Machine-learning estimates, not calculations

compound	method	remark	work of separation W_sep [J m⁻²]
Ni3P(101) [I-4]/Sb2Te(0001) [P-3m1]	ML-r²SCAN+rVV10	-	1.54
C2/m Pt3Si(10-1) on Cmc21 HfGeTe4(010)	ML-r²SCAN+rVV10	this method failed a lab check: work of separation	0.77
Ta(110) on Ta3N5(110) (pseudobrookite structure)	ML-r²SCAN+rVV10	this method failed its lab check	3.1
CaMg2N2(10-11) [P-3m1]/TbN(100) [Fm-3m]	ML-r²SCAN+rVV10	-	1.47